Calculated results with some random noise added

approximate HSE06 run on InGaZnO4 (P2/m), substitutional nitrogen on the oxygen sublattice paired with nitrogen replacing an oxygen atom, an ordered alloy (remark: N_O–N_O(+4) can rearrange into a lower defect; N_O–N_O(+4) may not be converged; N_O–N_O(+3) may not be converged) finished: ε(+4/+3) − E_V = 1.55 eV